Output of a DFT surrogate for materials that may not exist (not simulated directly)

With ML-r2SCAN, we obtain for monoclinic Cs3Cr2O8H (space group No. 15) an electron effective mass of 11.4 m_0.